ML-r2SCAN+rVV10 with HSE06 band edges predicts that GaAs (110) covered by Bi2GeO5 (110) has a valence offset (film less substrate) of -2.6 eV. ML-r2SCAN predicts that Au4Pt4Zn (P-1) has an energy of formation of -0.1 eV/atom. ML-r2SCAN predicts that MgAlON (R32) has an energy of formation of -2.1 eV/atom. ML-HSE06 predicts that the (010) face of Ba2Si5N8 (Pmn21) (from the bulk band edges) has an ionization energy of 4.1 eV. ML-PBEsol gives La4CuNi3 (R-3) a phonon-limited resistivity at 300 K of 92 μΩ cm. ML-DD-RSH-CAM gives a S vacancy defect in Cu2SiS3 (Fdd2) (remark: further charges may be stable) a transition level above valence band (0/-1) of 2.0 eV. ML-PBEsol + SOC gives Li3Rh2Ga (Fddd) a phonon-limited resistivity at 300 K of 20 μΩ cm. ML-r2SCAN with HSE06 band edges gives a CaSi2/AlGaN2 (000-1) Schottky contact (remark: this method failed a lab check) an electron barrier of 1.7 eV. ML-HSE06 predicts that the (101) surface of SrRuH8 (I41/acd) (from the bulk band edges) has an ionization energy of 6.7 eV. an ML model of the study of adsorption in HSE06+D4 (starting from r2SCAN's structures) predicts that the (010) face of VTi (Cmmm) has an adsorption energy of CO by HSE06+D4 of -3.7 eV. ML-r2SCAN predicts that Al6IrO12 (Cm) has a mean electron mass of 9 m_e. ML-r2SCAN predicts that Ba2MgGa2P4 (C2/m) has a hole mass of 0.7 m_e. ML-r2SCAN gives Cs2PbCd2Te4 (C2/m) a hole mass of 0.9 m_e. ML-r2SCAN+U predicts that Ba3U9TlNi4O36 (P-1) has a hole mass of 5 m_e. ML-r2SCAN+rVV10 gives Cu3Au(111) on BeO(11−20) (wurtzite structure) (remark: this method failed a lab check) a work of separation of 0.6 J/m². ML-r2SCAN gives Sr2Ca2Sn4Pt2Rh3 (P1) a plasma frequency of 3.0 eV.